README: all listed values are machine-learned estimates of what the stated method would give and should not be cited as calculations or measurements. Some random noise has been added.

Note that the ML-r2SCAN+rVV10 relaxed film-substrate work of separation for SiO2(0001) (quartz structure) coated with Mo(110), with Ti impurities at 3.6e14 cm⁻² at the boundary (remark: this method failed a lab check: a work of adhesion's change between two substrates) is 0.6 J/m².
With ML-r2SCAN, the bulk-to-interface transfer energy (dopant energy at the best interface site minus that in the semiconductor) for the Mo/SiGe(110) interface with C on a host lattice site (remark: an idealized interface) is about -1.48 eV.
The relaxed work of separation for the Fe(110)/Ni2B(101) (CuAl2 structure) stack with B at 10.2 atoms per nm² between the layers (remark: not checked against measurements), according to ML-r2SCAN, is about 3.9 J/m².
[ML-HSE06] The binding energy (cost of moving the two defects far apart, all species neutral) for Ni occupying one Al site in the first coordination shell of P at a site normally held by Al in AlAs is 1.03 eV.
Going by ML-HSE06, the pair binding strength (energy by which the neutral pair lies below its separate neutral constituents) for substitutional Na on the Ga site next to substitutional Mo on the Ga site in Ga2O3 (C2/m) should be 2.4 eV.
We report the ML-r2SCAN segregation energy (negative when the best interface site is more stable than a site inside the semiconductor) for the Lu/Si(001) heterointerface hosting one vanadium atom in an interstitial position (remark: an idealized interface) as -2.3 eV.
If you need the relaxed work of separation (cost per unit area of detaching the film, with the impurity on the more favourable face) for the Ru(0001)-on-B-ended aluminium diboride-type ZrB2(0001) interface carrying B impurities at 1.0e15 cm⁻² (remark: this method has passed no lab check, and failed one on pairs that react), ML-r2SCAN+rVV10 gives 4.4 J/m².
Our ML-r2SCAN+rVV10 estimate of the interfacial work of separation (both surfaces relaxed, impurity retained by the one that binds it more strongly) for the Ru(0001)/B-ended VB2(0001) (aluminium diboride structure) interface with a sheet density of 9.3e14 C atoms per cm² (remark: this method has passed no lab check, and failed one on pairs that react) is 4.0 J/m2.
